Formula	Symmetry	Case	Functional	Remark	Result
hexagonal wolfram	P6₃/mmc	dilute Sr solute	ML-DFT-r2SCAN	-	heat of solution from its element 6.69 eV
tetragonal F7 K3 Th1	P4/mbm	-	ML-DFT-HSE06	-	electronic permittivity 2.03
interface of Zn₀.₁₈₇₅Cd₀.₈₁₂₅Se with InP, strained to GaSb (110)	-	-	ML-HSE06 + SOC	this method failed a lab check	electron barrier from the first layer into the second -0.06 eV
interface of AlAs with In₀.₂₅Al₀.₁₂₅Ga₀.₆₂₅As, strained to InP (001)	-	-	ML-HSE06 + SOC	this method failed a lab check	hole barrier from the first layer into the second -0.42 eV
amorphous Ga20Ge6Te54Se20	-	-	ML-r²SCAN+rVV10	a learned potential made the glass	Young's modulus 22.8 GPa
trigonal C1 Pd1 Ti2	P3̄1m	-	ML-r²SCAN, quasi-harmonic to first order	-	mean linear thermal expansion at 300 K by r2SCAN 8.7 10⁻⁶/K
HfAlTiOx glass (Hf:Al:Ti = 80:11:9)	-	-	ML-r²SCAN+rVV10	a learned potential made the glass	Young's modulus 149 GPa
HfLaTaOx glass (Hf:La:Ta = 57:33:10)	-	-	ML-r²SCAN+rVV10	a learned potential made the glass	formation energy -3.70 eV/atom
orthorhombic Al1 Bi2 Ga1 S5	Cmm2	neutral gallium monovacancy, in the gallium-rich limit	ML-r²SCAN+rVV10	-	formation energy 2.42 eV
MnLaTlO4	Pnma	-	ML-r²SCAN+U	-	shear modulus 36.3 GPa
R3̄m Bi₃Se₄ (0001) deposited on Immm Nb₃B₄ (101)	-	-	ML-r²SCAN+rVV10	this method failed a lab check	work of separation 2.61 J/m²
P6₃/mmc NiSb (101̄0) deposited on Im3̄m W (100)	-	-	ML-r²SCAN+rVV10	this method failed a lab check	work of separation 3.35 J/m²
SiPZrOx glass (Si:P:Zr = 68:18:14)	-	-	ML-DFT-r2SCAN	a learned potential made the glass	static dielectric constant 5.02
SiBYOx glass (Si:B:Y = 60:23:17)	-	-	ML-r²SCAN with HSE06's shift	a learned potential made the glass; this method failed a lab check	estimated Tauc gap 6.76 eV
(103)-oriented tetragonal Cu1 Ga1 O1 S1 surface	P4/nmm	-	ML-DFT-r2SCAN	-	surface energy 0.35 J/m²
amorphous Sb77Bi23 oxide	-	-	ML-DFT-r2SCAN	a learned potential made the glass	static dielectric constant 18.6
triclinic Ni5 Pt2 V2	P1̄	neutral nickel monovacancy, in the nickel-rich limit	ML-DFT-r2SCAN	-	formation energy 1.48 eV
bilayer HfNI	-	-	ML-r²SCAN+rVV10	this method failed a lab check	work of separation 0.277 J/m²
tetragonal Ba2 F4 Ni3 Si3	P4̄	-	ML-DFT-HSE06	-	estimated band gap 0.00 eV
TiSi₂/AlN (101̄0) Schottky contact	-	-	ML-DFT-r2SCAN	-	interface energy 2.16 J/m²
Sn (100)/Sc₂Si₂O₇ (110) (thortveitite type)	-	-	ML-r²SCAN+rVV10	this method failed a lab check	work of separation 0.39 J/m²
amorphous Al87P13 oxynitride with 40% N	-	-	ML-r²SCAN+rVV10	a learned potential made the glass	density 3.07 g/cm³
orthorhombic In1 Li1 O2	Cmc2₁	-	ML-r²SCAN+rVV10	without LO-TO splitting	highest zone-center phonon 653 cm⁻¹
tetragonal As4 Cd1 Ge1 In2	I4̄2m	lanthanum substituting for cadmium	ML-DFT-HSE06	further charges may be stable	transition level above valence band (+1/0) 0.47 eV